Rough figures, taken from calculations and perturbed at random

compound & symmetry & system & method & result \\
\hline
4H-SiC & - & Al-F pair (Al_Si–F_C) & approximate HSE06 & binding energy (isolated defects minus complex) for E_F at the VBM 2.04 eV \\
ordered Hf0.5Zr0.5O2 & Pc & Si-W pair (Si_Hf–W_Hf), an ordered alloy & approximate HSE06 & binding energy (isolated defects minus complex) for (Si_Hf–W_Hf)^+ formed from Si_Hf^0 + W_Hf^+ -0.07 eV \\